* Ti4GeC2Te (P-6m2): ML-r²SCAN states at the Fermi level 0.45 per eV per atom
* Mg3Hf5 (P4/mmm): ML-r²SCAN states at the Fermi level 0.66 per eV per atom
* PtZr3C (Imma): ML-r²SCAN states at the Fermi level 0.36 per eV per atom
* YIrNi4 (F-43m): ML-r²SCAN states at the Fermi level 1.0 per eV per atom